Surrogate-model predictions

Al(100) (Fm-3m) with a CuAu3(100) (Pm-3m) overlayer
functional: ML-estimated r²SCAN+rVV10
interface separation energy: 3.5 J/m²

BaAgSb(0001) (P6_3/mmc) with a Nb2Se3(10-1) (P2_1/m) overlayer
functional: ML-estimated r²SCAN+rVV10
remark: this method failed a lab check: work of separation
interface separation energy: 0.6 J/m²

LaInO3(001) (Pnma) with an AlAs(110) (F-43m) overlayer
functional: ML-estimated r²SCAN+rVV10
interface separation energy: 2 J/m²

InSe(0001) (P-6m2) with an Ir(111) (Fm-3m) overlayer
functional: ML-estimated r²SCAN+rVV10
remark: this method failed a lab check: work of separation
interface separation energy: 1 J/m²

GaSe(0001) (P-6m2) with an Ag2O3(010) (Fdd2) overlayer
functional: ML-estimated r²SCAN+rVV10
interface separation energy: 0.7 J/m²

ZnGa2S4(100) (I-4) with a NbAu2(10-11) (P6/mmm) overlayer
functional: ML-estimated r²SCAN+rVV10
remark: this method failed a lab check: work of separation
interface separation energy: 1.3 J/m²

KMgF3(100) (Pm-3m) with a ThRh3(100) (Pm-3m) overlayer
functional: ML-estimated r²SCAN+rVV10
remark: this method failed a lab check: work of separation
interface separation energy: 1.1 J/m²

R-3m RbHoSe2(10-14) on I-42d CuGaS2(110)
functional: ML-estimated r²SCAN+rVV10
interface separation energy: 0.5 J/m²

ZrMo2O8(20-1) (C2/c) with a ThN(111) (Fm-3m) overlayer
functional: ML-estimated r²SCAN+rVV10
remark: this method failed a lab check: work of separation
interface separation energy: 4.4 J/m²

Mg2Si(111) (Fm-3m) with a Ti2AlC(0001) (P6_3/mmc) overlayer
functional: ML-estimated r²SCAN+rVV10
remark: this method failed a lab check: work of separation
interface separation energy: 2.2 J/m²

Pm-3m LuPd(100) on Pm-3m TmMg(100)
functional: ML-estimated r²SCAN+rVV10
interface separation energy: 3 J/m²

KMgF3(110) (Pm-3m) with a TiTc(111) (Pm-3m) overlayer
functional: ML-estimated r²SCAN+rVV10
remark: this method failed a lab check: work of separation
interface separation energy: 0.8 J/m²

Mo(110) (Im-3m) with a Ti2GaN(0001) (P6_3/mmc) overlayer
functional: ML-estimated r²SCAN+rVV10
interface separation energy: 5.7 J/m²

Pd4S(001) (P-42_1c) with a TiAl3(112) (I4/mmm) overlayer
functional: ML-estimated r²SCAN+rVV10
interface separation energy: 4.2 J/m²

P4/mmm TaRu(110) on Fm-3m LaSb(100)
functional: ML-estimated r²SCAN+rVV10
interface separation energy: 2.3 J/m²

P42/n Zr3Si(100) on R-3m Ba2NF(10-14)
functional: ML-estimated r²SCAN+rVV10
remark: this method failed a lab check: work of separation
interface separation energy: 1.9 J/m²

Ba3TiS5(001) (I4/mcm) with a TiRe(100) (Pm-3m) overlayer
functional: ML-estimated r²SCAN+rVV10
remark: this method failed a lab check: work of separation
interface separation energy: 1.5 J/m²

Ta2Se3(10-1) (P2_1/m) with a HfTe2(0001) (P-3m1) overlayer
functional: ML-estimated r²SCAN+rVV10
interface separation energy: 0.3 J/m²

CuZn(110) on a TaB(101) substrate
functional: ML-estimated r²SCAN+rVV10
remark: this method has passed no lab check, and failed one on pairs that react
work of interfacial separation per unit area: 3.3 J/m²

P42/mnm MoO2(100) on P6/mmm ZrB2(11-20)
functional: ML-estimated r²SCAN+rVV10
interface separation energy: 2.5 J/m²

Li(100) (Im-3m) with a Nb5Te4(110) (I4/m) overlayer
functional: ML-estimated r²SCAN+rVV10
interface separation energy: 1.1 J/m²

ZrNi3(10-11) (P6_3/mmc) with a Ni3Sn4(100) (C2/m) overlayer
functional: ML-estimated r²SCAN+rVV10
interface separation energy: 3.6 J/m²

ZrSe3(001) (P2_1/m) with a Pt5Se4(001) (P2_1/c) overlayer
functional: ML-estimated r²SCAN+rVV10
remark: this method failed a lab check: work of separation
interface separation energy: 0.6 J/m²

CrO2(100) (P4_2/mnm) with a NbB(010) (Cmcm) overlayer
functional: ML-estimated r²SCAN+rVV10
interface separation energy: 3.4 J/m²

Au(100) (Fm-3m) with an YPt3(110) (Pm-3m) overlayer
functional: ML-estimated r²SCAN+rVV10
interface separation energy: 3.3 J/m²

Mg(0001) on YSi(111) (CrB structure)
functional: ML-estimated r²SCAN+rVV10
remark: this method has passed no lab check, and failed one on pairs that react
work of interfacial separation per unit area: 1.4 J/m²

BaPd(010) (Cmcm) with a MgB2(10-11) (P6/mmm) overlayer
functional: ML-estimated r²SCAN+rVV10
interface separation energy: 1.2 J/m²

InAs(100) (F-43m) with a Rb2CaH4(001) (I4/mmm) overlayer
functional: ML-estimated r²SCAN+rVV10
interface separation energy: 0.5 J/m²

MnF2(100) (P4_2/mnm) with a Bi2O2Se(103) (I4/mmm) overlayer
functional: ML-estimated r²SCAN+rVV10
interface separation energy: 0.5 J/m²

CuBr(110) (F-43m) with a Sr2ZnN2(001) (I4/mmm) overlayer
functional: ML-estimated r²SCAN+rVV10
interface separation energy: 0.9 J/m²

ZnO2H2(001) (P2_12_12_1) with a W(110) (Pm-3n) overlayer
functional: ML-estimated r²SCAN+rVV10
remark: this method failed a lab check: work of separation
interface separation energy: 2.1 J/m²

Fm-3m VN(100) on P42/mnm CoGa3(001)
functional: ML-estimated r²SCAN+rVV10
interface separation energy: 1.7 J/m²